Surrogate-model predictions

According to surrogate r2SCAN+rVV10, Na(110) deposited on ZrN(110) (remark: this method has passed no lab check, and failed one on pairs that react) has a separation work of 1.24 J/m².
At the surrogate r2SCAN+rVV10 level, BiFeO3(11-20) [R3c] with a K2O(110) [Fm-3m] overlayer shows an ideal work of separation (W_sep) of 1.46 J/m².
According to surrogate r2SCAN+rVV10, CdSe(110) [F-43m] with an YNiBi(110) [F-43m] overlayer has an ideal work of separation (W_sep) of 1.58 J/m².
According to surrogate r2SCAN+rVV10, LaRh(010) [Cmcm] with a Sr2Ru3O10(10-1) [C2/m] overlayer has an ideal work of separation (W_sep) of 4.08 J/m².